Estimated by a model fitted to DFT

{"compound": "PbWO4(101)–Be(0001) interface", "method": "surrogate r²SCAN+rVV10", "remark": "this method failed a lab check: a work of adhesion's change between two substrates", "work of separation [J/m²]": 0.6}
{"compound": "R-3m CdCN2(01-12) on R-3 BaSnF6(11-20)", "method": "surrogate r²SCAN+rVV10", "work of separation [J/m²]": 0.5}
{"compound": "film of TiSi2(021) [Cmcm] on YOF(01-12) [R-3m]", "method": "surrogate r²SCAN+rVV10", "remark": "this method failed a lab check: work of separation", "work of separation [J/m²]": 0.8}
{"compound": "film of Co2Si(100) [Pnma] on V3Sn(100) [Pm-3n]", "method": "surrogate r²SCAN+rVV10", "work of separation [J/m²]": 5.4}